ML-r2SCAN gives indium in silver at 550 K a ΔG$_{seg}$ at grain boundaries of -0.13 eV.
ML-r2SCAN predicts that arsenic in aluminum at 900 K has a ΔG$_{seg}$ at grain boundaries of -0.46 eV.
ML-r2SCAN gives cadmium in copper at 650 K a ΔG$_{seg}$ at grain boundaries of -0.50 eV.
ML-r2SCAN predicts that manganese in aluminum at 400 K has a ΔG$_{seg}$ at grain boundaries of -0.10 eV.
ML-r2SCAN gives K in Co at 500 K a ΔG$_{seg}$ at grain boundaries of -1.89 eV.
ML-r2SCAN gives potassium in rhodium at 600 K a ΔG$_{seg}$ at grain boundaries of -1.73 eV.
ML-r2SCAN predicts that niobium in cobalt at 550 K has a ΔG$_{seg}$ at grain boundaries of -0.55 eV.
ML-r2SCAN predicts that bismuth in ruthenium at 550 K has a ΔG$_{seg}$ at grain boundaries of -1.06 eV.
ML-r2SCAN predicts that technetium in copper at 400 K has a ΔG$_{seg}$ at grain boundaries of -0.31 eV.
ML-r2SCAN predicts that H in Pt at 650 K has a ΔG$_{seg}$ at grain boundaries of -0.13 eV.
ML-r2SCAN predicts that tin in copper at 450 K has a ΔG$_{seg}$ at grain boundaries of -0.63 eV.
ML-r2SCAN predicts that Tc in Ag at 850 K has a ΔG$_{seg}$ at grain boundaries of -0.03 eV.